Neural-network predictions for materials that may not exist (not calculations)

compound	space group	system	theory	result
CoPt₇	Fm3̄m, No. 225	-	ML-DFT-r2SCAN	color coordinate L* 88
Nb₃Cu₂	I4/mmm, No. 139	-	ML-r2SCAN+rVV10	atomization energy per atom 5.7 eV per atom
Fd-3m ZnGa2O4(100) on Fm-3m Li2Se(110), fit 3	-	-	ML-r2SCAN+rVV10 with HSE06 band edges	electron barrier from Li₂Se into ZnGa₂O₄ -1.8 eV
Zr₄AlN₂	Cmcm, No. 63	-	ML-r2SCAN+rVV10	Young modulus 256 GPa
C3H4N4	P-1	at 300 K	ML-DFT-r2SCAN	median heat-carrier speed 2.8 km s⁻¹
K₂Sr₄Mg₆In₅	Pmm2, No. 25	-	ML-DFT-r2SCAN	Young modulus 39 GPa
Sr2LaTaO6	P21/c	-	ML-r2SCAN shifted to the HSE06 gap	Abbe's number 37
SrGaO(BO₃)	Pccn, No. 56	-	ML-DFT-r2SCAN	averaged LO-phonon energy ELO 51 meV
Ge₃Mo₃Pd₄Ru₄	P1̄, No. 2	-	ML-DFT-r2SCAN	absorption cross section per unit volume of a small sphere in water from 400 to 700 nm 9 μm²/μm³
CaSn₄S₅	I4/mmm, No. 139	(103) facet, from the bulk band edges	ML-DFT-HSE06	CBM depth below vacuum 3.4 eV
Ba4V6NiPt3Rh2	Cmmm	-	ML-DFT-r2SCAN	color coordinate L* 76
PaC₂ICl₇	Cc, No. 9	-	ML-r2SCAN+rVV10 shifted to the HSE06 gap	nc(589 nm) 1.9
normal spinel MgIn₂S₄(100)/monoclinic BaTi₂O₅(001)	-	-	ML-r2SCAN+rVV10	shortest interatomic distance across the interface 2.2 Å
ZrRhCuSn	Cm	-	ML-DFT-r2SCAN	atomization energy per atom 5.1 eV per atom
ScNbO4	Pnc2	-	ML-DFT-r2SCAN	c-axis hole effective mass 3 mₑ
Sr₂TeS	R3̄m, No. 166	-	ML-r2SCAN+rVV10	ΔE(VB1–VB2) 0.00 eV